Learned estimates of DFT results (not simulated directly)

At the ML-DFT (r2SCAN) level, SrZn3O4 (P-62c) shows a bulk modulus of 119 GPa.